Machine-learning estimates, not calculations

Mo₃Ge (100) [Pm-3n] covered by NbAu₂ (10-10) [P6/mmm] / ML-predicted r²SCAN+rVV10 / work of separation: 5.07 J/m²
nickel (001)/yttrium orthovanadate (100) (zircon type) / ML-predicted r²SCAN+rVV10 (remark: this method failed a lab check: a work of adhesion's change between two substrates) / work of separation: 1.21 J/m²
barium magnesium niobate (10-12) [P-3m1] covered by VFeSb (110) [F-43m] / ML-predicted r²SCAN+rVV10 / work of separation: 1.47 J/m²
P4/mmm BaNb7O9(001) on P4mm PbTiO3(210) / ML-predicted r²SCAN+rVV10 (remark: this method failed a lab check: work of separation) / work of separation: 1.6 J/m²